Estimates for ideal, clean interfaces

Pnma NiGe(001)/I4/mcm Nb5Si3(100) | ML-r2SCAN+rVV10 | interfacial work of separation 4 J/m2
I41/amd Sn(110)/Pn-3m Cu2O(110) | ML-r2SCAN+rVV10 (remark: this method failed a lab check: work of separation) | interfacial work of separation 1.63 J/m2
R-3c Ti2O3(01-12) on Fm-3m InTe(111) | ML-r2SCAN+rVV10 | interfacial work of separation 0.91 J/m2
P6/mmm ScB2(10-11)/Pm-3m TmIn3(110) | ML-r2SCAN+rVV10 | interfacial work of separation 2.24 J/m2
Im-3m Cs(100)/Pm-3m HoMg(100) | ML-r2SCAN+rVV10 | interfacial work of separation 0.57 J/m2
Pnnm Zr2Se(110)/Pm-3m PdCu3(110) | ML-r2SCAN+rVV10 | interfacial work of separation 3.56 J/m2
Fm-3m VH2(111)/Pnma Co2Si(100) | ML-r2SCAN+rVV10 | interfacial work of separation 3.51 J/m2
K(110) coating on Nb2C(01−12) (anti-CdI2 type) | ML-r2SCAN+rVV10 (remark: this method has passed no lab check, and failed one on pairs that react) | interfacial work of separation 0.83 J/m2